Machine-learning estimates, not calculations

## HfO2 (Pca21), N interstitial next to Te substituting for O
surrogate HSE06 results
defect-pair binding energy for Te_O(0) + N_i(+1) → Te_O–N_i(+1): 0.8 eV